Estimates from a network trained on simulations for real and hypothetical materials (not calculations):

compound  space group  method  unscreened intraband plasma energy [eV]
Ti6C2O  C2/m  ML-r2SCAN  3.07
Sn5Te7  P-3m1, No. 164  ML-r2SCAN+rVV10  2.68
Mg7Al5Ga2Pd  Cmcm  ML-r2SCAN  4.86
Zr8V5Zn3In3W  P-4m2  ML-r2SCAN  1.95
ScHf4TaSi4  P-31m, No. 162  ML-r2SCAN  2.97
TbS  Fm-3m  ML-r2SCAN+rVV10  7.16
Y2Zr3Ti19Rh15  Immm  ML-r2SCAN  2.44
Ca2Ir4SnSb3  P-4m2  ML-r2SCAN  3.53
Y4Nb9In4  P4/nmm, No. 129  ML-r2SCAN  2.67
O5Ge2Bi  I4/mcm, No. 140  ML-r2SCAN  2.96
Sc3CoIn4  I4mm  ML-r2SCAN  3.05
Y8Ti3Te5  R-3m, No. 166  ML-r2SCAN+rVV10  1.53
Ca2AlSn2  C2/m, No. 12  ML-r2SCAN  2.22
CaMg2TiGa  I4mm, No. 107  ML-r2SCAN  2.94
TaIrPd2  Amm2, No. 38  ML-r2SCAN  2.57
NaIn  I41/amd  ML-r2SCAN  3.46